Rough figures, taken from calculations and perturbed at random

formula, symmetry, case, method, remark, result
polar orthorhombic hafnium(IV) oxide, No. 29, N(O)-Ti(Hf), approximate HSE06, -, transition level above valence band (+1/-1) 2.54 eV
HfZrO4, Pc, "La on Zr's site next to Sc on Hf's site, an ordered alloy", approximate HSE06, -, transition level above valence band (0/-2) 1.59 eV
diamond cubic Si, Fd-3m, N on Si's site next to Pt on Si's site, approximate HSE06, N_Si–Pt_Si(-1) has rearranged away from the named sites, transition level above valence band (+1/-1) 0.76 eV
α-gallium mononitride, -, Fe(Ga)-H(i), approximate HSE06, -, binding energy (positive if they attract) (Fe_Ga(-1) + H_i(+1) → Fe_Ga–H_i(0)) 1.87 eV
2H-tungsten(IV) sulfide, -, Cl(S)-Cl(S), approximate HSE06, Cl_S–Cl_S(+2) has its parts in two layers, binding energy (positive if they attract) (Cl_S(+1) + Cl_S(+1) → Cl_S–Cl_S(+2)) -0.39 eV
α-aluminum(III) oxide, -, Ga(Al)-H(i), approximate HSE06, some electrons of Ga_Al–H_i(-2) may be the host's own, binding energy (positive if they attract) (Ga_Al(-1) + H_i(-1) → Ga_Al–H_i(-2)) 0.45 eV
alpha-quartz SiO2, P3221, As on Si's site next to a vacancy of O, approximate HSE06, at or just beyond a band edge in HSE06, transition level above valence band (-1/-2) 7.67 eV
cubic Y3Al5O12 (yttrium aluminium garnet), No. 230, "interstitial vanadium diffusion, garnet, +2 charge state, unpaired electrons: 3", approximate r2SCAN, -, migration barrier (in all three dimensions) 1.89 eV
bixbyite In2O3, Ia-3, interstitial F next to interstitial F, approximate HSE06, F_i–F_i can rearrange into a lower defect; F_i can rearrange into a lower defect, binding energy (positive if they attract) (F_i(-1) + F_i(0) → F_i–F_i(-1)) -0.17 eV
cubic Ge (germanium), No. 227, "migration of the Te(Ge)–v(Ge) pair, diamond-cubic, -2 charge state", approximate r2SCAN, -, migration barrier (in all three dimensions) 0.93 eV
cubic CdTe (cadmium(II) telluride), No. 216, "O(i) migration, zinc-blende, neutral", approximate r2SCAN, -, migration barrier (in all three dimensions) 0.69 eV
diamond (carbon), -, Ge(C)-O(C), approximate HSE06, -, binding energy (positive if they attract) (Fermi level at the valence band's top) 1.94 eV
GaAs, F-43m, "Ti migration by the interstitial mechanism, zinc-blende, charge +2, unpaired electrons: 2", approximate r2SCAN, -, migration barrier (in all three dimensions) 1.47 eV
wurtzite zinc monoxide, -, F(O)-v(Zn), approximate HSE06, -, binding energy (positive if they attract) (F_O(+1) + v_Zn(-2) → F_O–v_Zn(-1)) 1.25 eV
bixbyite scandium sesquioxide, -, F(O)-v(Sc), approximate HSE06, the host may rearrange around F_O–v_Sc(+2); the host may rearrange around v_Sc(+1), binding energy (positive if they attract) (F_O(+1) + v_Sc(+1) → F_O–v_Sc(+2)) 0.53 eV
BN, F-43m, "Sn migration by the vacancy mechanism, zinc-blende, on B's site, paired with a vacancy of B, charge -2", approximate HSE06, -, migration barrier (in all three dimensions) 4.22 eV
α-beryllium monoxide, -, F(O)-H(i), approximate HSE06, -, binding energy (positive if they attract) (Fermi level at the valence band's top) -1.02 eV
cubic zinc monosulfide, -, Cl(S)-H(i), approximate HSE06, -, binding energy (positive if they attract) (Fermi level at mid-gap) 0.44 eV
4H-carborundum, -, Ga(Si)-Sc(Si), approximate HSE06, -, binding energy (positive if they attract) (Ga_Si(-1) + Sc_Si(-1) → Ga_Si–Sc_Si(-2)) -0.46 eV
rhombohedral lanthanum aluminium oxide, No. 167, Sr(La)-v(Al), approximate HSE06, the host may rearrange around Sr_La–v_Al(+1); a lower state of Sr_La–v_Al(+1) may be missing; the host may rearrange around v_Al(+2); a lower state of v_Al(+2) may be missing, binding energy (positive if they attract) (Sr_La(-1) + v_Al(+2) → Sr_La–v_Al(+1)) 0.81 eV
molybdenite (moly disulfide), No. 194, F(S)-v(S), approximate HSE06, -, transition level above valence band (0/-1) 0.62 eV
tetragonal HfSiO4 (hafnium(IV) silicate), No. 141, Si(Hf)-v(Hf), approximate HSE06, -, binding energy (positive if they attract) (Si_Hf(0) + v_Hf(-2) → Si_Hf–v_Hf(-2)) 3.15 eV
beta-trisilicon tetranitride, -, Hf(Si)-Hf(Si), approximate HSE06, -, transition level above valence band (0/-1) 4.28 eV
monoclinic zirconium(IV) oxide, No. 14, Sr(Zr)-Ti(Zr), approximate HSE06, the host may rearrange around Sr_Zr–Ti_Zr(0), transition level above valence band (0/-2) 1.32 eV
2H-tungsten(IV) selenide, -, P(Se)-v(W), approximate HSE06, P_Se–v_W(-3) may not be converged; P_Se–v_W can rearrange into a lower defect, transition level above valence band (-2/-3) 1.47 eV
tetragonal SrTiO3, I4/mcm, vacancy of Ti next to interstitial H, approximate HSE06, "sensitive to the host's soft mode; the perfect host can distort, which the reference lacks; the host may rearrange around v_Ti–H_i(+1); the host may rearrange around v_Ti(0); v_Ti can rearrange into a lower defect", binding energy (positive if they attract) (v_Ti(0) + H_i(+1) → v_Ti–H_i(+1)) 1.49 eV
zinc-blende ZnSe, -, v(Se)-v(Zn), approximate HSE06, -, transition level above valence band (+1/0) 0.14 eV
CuAu-I ordered InGaAs2, -, "Be(Ga)-Zn(Ga), alloy in an ordered configuration", approximate HSE06, -, binding energy (positive if they attract) (Be_Ga(-1) + Zn_Ga(-1) → Be_Ga–Zn_Ga(-2)) -0.46 eV
cubic gallium(III) antimonide, -, v(Sb), approximate HSE06, v_Sb(-1) can rearrange into a lower defect; v_Sb(-2) can rearrange into a lower defect; v_Sb can rearrange into a lower defect; at or just beyond a band edge in HSE06, transition level above valence band (-1/-2) 1.03 eV
monoclinic gallium sesquioxide, -, In(Ga)-Ga(i), approximate HSE06, -, binding energy (positive if they attract) (between neutral defects) 0.55 eV
rutile GeO2, P42/mnm, As on Ge's site next to interstitial H, approximate HSE06, -, binding energy (positive if they attract) (As_Ge(-1) + H_i(+1) → As_Ge–H_i(0)) 0.61 eV
ZrSiO4, I41/amd, Al on Si's site next to N on O's site, approximate HSE06, -, transition level above valence band (-1/-2) 3.3 eV